Formula & Space group & Case & Method & Remark & (0/−) charge transition level above the VBM [eV] \\
\hline
tetragonal ordered Mg0.5Cd0.25Zn0.25Se & I-42m, no. 121 & Mo_Cd defect & ML-r2SCAN with HSE06 band edges & further charges may be stable & 2.91 \\